* Pt/AlGaN2(000-1): ML-r²SCAN with HSE06 band edges (remark: this method failed a lab check) n-type barrier height 2.13 eV
* ZrAs/AlGaN2(0001): ML-r²SCAN with HSE06 band edges (remark: this method failed a lab check) n-type barrier height 1.55 eV
* HfPd3/AlGaAs2(001): ML-r²SCAN with HSE06 band edges (remark: this method failed a lab check) n-type barrier height 0.96 eV
* ErSb/β-Ga2O3(010): ML-r²SCAN with HSE06 band edges (remark: this method failed a lab check; 4f levels left out) n-type barrier height 0.15 eV